In (indium) (space group R-3m, no. 166), Cu at infinite dilution / ML-r2SCAN+rVV10 / heat of solution from its element 0.91 eV
56SiO2·44HfO2 glass / ML-r2SCAN+rVV10 (remark: a learned potential made the glass) / formation energy -3.25 eV/atom